ML estimates for materials that may not exist:

[ML-r2SCAN+U] NbRhCoO6 [No. 102]: electron effective mass m* = 5 m_e
[ML-r2SCAN+rVV10] RbLiTaBr6 [P-31c]: electron effective mass m* = 8 m_e
[ML-r2SCAN+U] WHfO4 [No. 12]: electron effective mass m* = 1.7 m_e
[ML-r2SCAN+rVV10] Tc10Mg2Ba3O40 [No. 164]: electron effective mass m* = 10 m_e
[ML-DFT (r2SCAN)] ordered K4.5Rb1.5WO6 [No. 84]: electron effective mass m* = 0.7 m_e
[ML-DFT (r2SCAN)] strontium disulfate [No. 2]: electron effective mass m* = 0.7 m_e
[ML-r2SCAN+rVV10] Ba3As2S6 [No. 161]: electron effective mass m* = 1.8 m_e
[ML-DFT (r2SCAN)] NbAl3O6 [No. 152]: electron effective mass m* = 4 m_e
[ML-r2SCAN+rVV10] Zn4AsP3S12 [No. 148]: electron effective mass m* = 1.4 m_e
[ML-r2SCAN+rVV10] ordered Cs0.5Rb0.5TlTe [No. 164]: electron effective mass m* = 0.4 m_e
[ML-r2SCAN+rVV10] Si14H13AgBF4N5 [No. 2]: electron effective mass m* = 1.7 m_e
[ML-HSE06 with spin-orbit coupling where it matters, over all directions] AlScTeO6 [No. 163]: electron effective mass m* = 1.1 m_e
[ML-r2SCAN+rVV10] UInI4Br2 [No. 12]: electron effective mass m* = 7 m_e
[ML-r2SCAN+rVV10] VAg3Te2Se2 [No. 4]: electron effective mass m* = 4 m_e
[ML-DFT (r2SCAN)] ordered K0.5Li1.5AuP [No. 6]: electron effective mass m* = 0.26 m_e
[ML-r2SCAN+rVV10] ordered K1.5Na0.5TlCl3 [No. 12]: electron effective mass m* = 0.7 m_e